About these data: all values are estimated by a machine-learned model of the named method and are neither calculated nor measured. Some random noise has been added.

If you need the complex binding energy (isolated defects minus complex) for neutral defects for Hf on Si's site next to Sn on Si's site in diamond cubic Si (Fd-3m), ML-HSE06 hybrid DFT gives 0.8 eV.
[ML-HSE06 hybrid DFT] The total binding energy (neutral cluster relative to all its separate neutral parts, positive if bound) for a single P2TeV defect in germanium (Ge) is about 5.3 eV.
Estimated binding energy E_b for neutral pair from neutral constituents (> 0 is attractive) for Ca on Ge's site next to interstitial Ru in zinc-blende SiGe (F-43m, an ordered alloy) (ML-HSE06 hybrid DFT): 2.51 eV.
For interstitial Cl added to a monovacancy with four Ga substituted in its first shell in diamond cubic elemental silicon (remark: all defects neutral), the interstitial-to-cluster binding energy expected from ML-HSE06 hybrid DFT is 5.6 eV.
We consider Cr at the Si position paired with S at the Ge position in zinc-blende SiGe (an ordered alloy), for which the ML-HSE06 hybrid DFT E_b (positive if bound) for neutral pair from neutral constituents is about 2.5 eV.
Next is the Al–Na complex (Al<sub>i</sub>–Na<sub>i</sub>) in zinc blende SiGe (long-range-ordered alloy), where ML-HSE06 hybrid DFT puts the binding energy (positive if they attract) (between neutral defects) at 1.12 eV.
Note that the ML-HSE06 hybrid DFT E$_{b}$ for neutral pair from neutral constituents (> 0 is attractive) for the tellurium-gold pair ($\mathrm{Te_{Ge}}$–$\mathrm{Au_{i}}$) in diamond-cubic Ge (Fd$\bar{3}$m, #227) is 1.1 eV.
Modelling the palladium-vacancy pair (Pdᵢ–V_Si) in Si with ML-HSE06 hybrid DFT, one finds that the binding energy (neutral pair from neutral constituents, isolated defects minus complex) is 3.6 eV.
The entry for a pair made of a substitutional Mn impurity at the Ge site and F at an interstitial site (Mn_Ge–F_i) in zinc-blende Si0.5Ge0.5 (an ordered alloy) records the ML-HSE06 hybrid DFT E_bind for neutral defects (> 0 is attractive) as 1.17 eV.
The short answer is that the ML-HSE06 hybrid DFT binding energy of the complex (neutral defects, isolated defects minus complex) for the Ta–Ba complex (Taᵢ–Ba_Ge) in zinc-blende SiGe (ordered mixed crystal) is about 2.4 eV.
In ML-HSE06 hybrid DFT, the E_b (neutral defects, isolated defects minus complex) associated with a substitutional Au impurity paired with Ru in an interstitial position in diamond cubic Si (Fd3̄m, #227) is 1.57 eV.
If you need the binding energy of the complex for neutral pair from neutral constituents (> 0 is attractive) for Sn on Si's site next to interstitial Ti in diamond cubic Si (Fd-3m), ML-HSE06 hybrid DFT gives 0.30 eV.
Based on ML-HSE06 hybrid DFT, the interstitial trapping energy for a single ZnV defect in diamond cubic Si with the Ni_i defect attached (remark: all defects neutral) is estimated at 2.7 eV.
Note that the ML-HSE06 hybrid DFT binding energy (positive if they attract) (between neutral defects) for chromium incorporated on the germanium sublattice adjacent to the aluminum interstitial in zinc-blende Si$_{0.5}$Ge$_{0.5}$ (ordered mixed crystal) is 2.5 eV.
